Estimated by a model fitted to DFT

diamond cubic Si, potassium substitutional next to an interstitial beryllium atom; estimated hybrid DFT (HSE06); E$_{bind}$ (neutral pair from neutral constituents, energy released on pairing) 2.04 eV
wurtzite GaN, silicon replacing nitrogen next to an interstitial sodium atom; ML-predicted hybrid DFT (HSE06); E$_{bind}$ (E$_{F}$ at midgap, energy released on pairing) 0.73 eV